# Estimates from a network trained on simulations

When La21In16Pt3 in No. 187 is calculated with ML-r²SCAN, the reflectivity at 450 nm is 54.4 %.